Machine-learning estimates, not calculations

* P63/mmc Tl(0001) on I41/amd Sn(100): surrogate r²SCAN+rVV10 work of separation 0.9 J/m²
* Fm-3m PaN(100) on Pbcn Mo2C(111): surrogate r²SCAN+rVV10 work of separation 3.6 J/m²
* Pnma Mg₂SiO₄(100) with a P6/mmm ScB₂(101̄1) overlayer: surrogate r²SCAN+rVV10 (remark: this method failed a lab check: work of separation) work of separation 1.2 J/m²
* P63/mmc RhTe(10-10) on I4/mcm Nb5Si3(110): surrogate r²SCAN+rVV10 work of separation 2.7 J/m²
* Fm3̄m LiCl(100) with a P6₃/mmc C(0001) overlayer: surrogate r²SCAN+rVV10 (remark: this method failed a lab check: work of separation) work of separation 0.2 J/m²
* Fm3̄m DyH₂(110) with an I4/mcm Ta₅Si₃(110) overlayer: surrogate r²SCAN+rVV10 work of separation 2.6 J/m²
* Pnma NiGe(001) with a Pm3̄m LaSn₃(110) overlayer: surrogate r²SCAN+rVV10 work of separation 1.8 J/m²
* Im3̄m W(110) with a P4/nmm TaMoN(001) overlayer: surrogate r²SCAN+rVV10 work of separation 2.9 J/m²
* Fd3̄m LiGa(111) with an Im3̄m Na(111) overlayer: surrogate r²SCAN+rVV10 work of separation 0.7 J/m²
* interface between Pb(111) and TiSi-terminated Mn5Si3-type Ti₅Si₃(0001): surrogate r²SCAN+rVV10 (remark: this method has passed no lab check, and failed one on pairs that react) work of separation 1.4 J/m²
* Im-3m W(110) on F-43m BAs(111)B: surrogate r²SCAN+rVV10 (remark: this method failed a lab check: work of separation) work of separation 3.2 J/m²
* P6/mmm TaB2(10-11) on P42/mnm ZnF2(100): surrogate r²SCAN+rVV10 (remark: this method failed a lab check: work of separation) work of separation 0.8 J/m²